Surrogate-model predictions

- monoclinic HfO2, Y_int^+1: ML-predicted r2SCAN migration barrier 2.31 eV